Wherever a method is named below, the value is a machine-learned estimate of what it would give, not a calculation or measurement. Some random noise has been added.

The table lists the ML-predicted HSE06 trap binding energy (last interstitial only, all species neutral, positive if trapped) for the complex formed when interstitial N joins a monovacancy with three Be substituted in its first shell in germanium as 4.4 eV.
In ML-predicted r2SCAN, the segregation energy (minimum dopant energy over interface sites minus its energy within the semiconductor) associated with As on a host lattice site at the junction of SrSi (relaxed from COD 1538529) and SiGe(110) (remark: an idealized interface) is -1.9 eV.
According to ML-predicted HSE06, the neutral binding energy (referenced to the two isolated neutral defects, positive if pairing is favoured) for a complex of a single Be atom replacing Cd and Na on the Cd sublattice at nearest-neighbour separation in zinc-blende CdTe equals 0.58 eV.
Modelling Ir(001) in contact with rock salt-type VN(110) across an interface containing B impurities at 1.1e15 cm⁻² (remark: this method has passed no lab check, and failed one on pairs that react) with ML-predicted r2SCAN+rVV10, one finds that the relaxed adhesion energy (work per area to split the interface, minimized over which surface keeps the impurity) is 3.89 J/m².
With exchange and correlation described by ML-predicted HSE06, the neutral binding energy (referenced to the two isolated neutral defects, positive if pairing is favoured) for a single Fe atom replacing Si as a nearest neighbour of the Sc-on-Si substitution in SiGe, ordered as zinc blende (the real alloy is random) is 0.41 eV.
